Estimated by a model fitted to DFT

Crystal  Functional  Remark  Result
scandium(0001) in contact with scheelite-type barium tungstate (101)  surrogate r2SCAN+rVV10  this method failed a lab check: a work of adhesion's change between two substrates  work of separation (WoS) 1.05 J m-2
F4̄3m gallium arsenide (110)/Pnma lanthanum rhodate (100) junction  surrogate r2SCAN+rVV10  -  work of interfacial separation 1.82 J m-2
F-43m AlAs(110) on P4/nmm LaCuOSe(100)  surrogate r2SCAN+rVV10  -  work of interfacial separation 0.76 J m-2
Pa-3 PdAs2(110) on F-43m InAs(110)  surrogate r2SCAN+rVV10  this method failed a lab check: work of separation  work of interfacial separation 1.19 J m-2
Pm-3m TmAu(110) on Pm-3m CsCl(100)  surrogate r2SCAN+rVV10  this method failed a lab check: work of separation  work of interfacial separation 0.59 J m-2
I-4 Cu2ZnGeTe4(100) on F-43m InP(100)  surrogate r2SCAN+rVV10  -  work of interfacial separation 1.81 J m-2
Pm3̄m TaIr₃(100)/Im3̄m sodium(110) junction  surrogate r2SCAN+rVV10  -  work of interfacial separation 1.74 J m-2
P6₃/mmc cadmium(0001)/Cmcm SrSn(111) junction  surrogate r2SCAN+rVV10  -  work of interfacial separation 0.97 J m-2
Pm3̄n Nb₃Pt(110)/I4̄3d yttrium sesquicarbide (110) junction  surrogate r2SCAN+rVV10  -  work of interfacial separation 3.47 J m-2
Fm3̄m germanium telluride (110)/P2₁/c arsenic triselenide (010) junction  surrogate r2SCAN+rVV10  -  work of interfacial separation 0.38 J m-2
Fd-3m Si(110) on P21/m ZrSe3(101)  surrogate r2SCAN+rVV10  -  work of interfacial separation 1.05 J m-2
Fm-3m Cu(100) on I4/mcm CoSn2(101)  surrogate r2SCAN+rVV10  -  work of interfacial separation 2.37 J m-2